Read every value below as a machine-learned estimate of what the stated method would give, not as a calculation or measurement. Some random noise has been added.

The predicted work of separation (relaxed, with the impurity staying on whichever surface gives the lower energy) for a film of Cd(0001) on Mo-terminated SrMoO$_{3}$(001) with 2.1e14 carbon atoms per square centimetre at the interface (remark: this method has passed no lab check, and failed one on pairs that react), using ML-predicted r2SCAN+rVV10, is 1.5 J m-2.
ML-predicted DFT-HSE06 puts the interstitial trapping energy (energy before capture minus energy after, neutral charge states throughout) for the dopant-decorated vacancy GaV in diamond cubic Si with an interstitial ruthenium atom attached at 3.8 eV.
Question: For the dopant-decorated vacancy SAsV in diamond cubic Si (Fd-3m), what is the overall cluster binding energy (all species neutral, positive when more stable than the fully separated parts) in ML-predicted DFT-HSE06? Answer: 4.69 eV.
Within ML-predicted DFT-r2SCAN, the relaxed work of separation for the Sn(100)/Pd$_{2}$Si(11$\bar{2}$1) stack with oxygen at an areal density of 7.5 nm^-2 between the layers (remark: not checked against measurements) comes to 1.3 J m-2.
The entry for the Sc/Ge(111) heterointerface hosting the Nb_i defect (remark: an idealized interface) records the ML-predicted DFT-r2SCAN interface segregation energy as -3.5 eV.
According to ML-predicted DFT-r2SCAN, the separation energy per unit area (after relaxation, impurity kept on the side that minimizes the energy) for W(110) bonded to RhSi(001) with 2.3 atoms of sulfur per square nanometre in between (remark: not checked against measurements) equals about 2.18 J m-2.
In the case of the ScAs/Ge(111) heterointerface hosting substitutional phosphorus (remark: an idealized interface), the segregation energy (dopant energy at the best interface site minus that inside the semiconductor) from ML-predicted DFT-r2SCAN is -0.8 eV.
The predicted binding energy (neutral defects, isolated defects minus complex) for Pt on Ge's site next to Sn on Ge's site in diamond-cubic Ge (Fd-3m), using ML-predicted DFT-HSE06, is 0.2 eV.
In the ML-predicted DFT-r2SCAN description of Mo(110)/LaOCl(001) with titanium at 7.1 atoms per nm² between film and substrate (remark: not checked against measurements), the work of adhesion (energy per area to part the interface into relaxed surfaces, leaving the impurity where the energy is lower) is 0.87 J m-2.
Method: ML-predicted DFT-HSE06; property: binding energy (positive if they attract) (between neutral defects); structure: a substitutional Co atom adjacent to a Pd interstitial (Co(Ge)–Pdᵢ) in germanium (Ge); value: about 1.39 eV.
Based on ML-predicted DFT-HSE06, the stepwise interstitial binding energy for the defect in Si made by adding the Zr_i defect to the dopant-decorated vacancy Se2V (remark: all defects neutral) is estimated at 2.5 eV.
In this work, the best-site segregation energy for a single tellurium atom replacing Si sitting between the a-Al$_{0.5}$Ca$_{0.5}$O$_{0.91}$N$_{0.23}$ film and the Si$_{3}$Ge(001) surface (remark: an idealized interface; a learned potential made the glass) at the ML-predicted DFT-r2SCAN level is about -1.0 eV.
With ML-predicted DFT-HSE06, the binding energy (positive if they attract) (between neutral defects) for Fe in an interstitial position neighboring F in an interstitial position in zinc-blende SiGe (F-43m, alloy in an ordered configuration) is 0.5 eV.
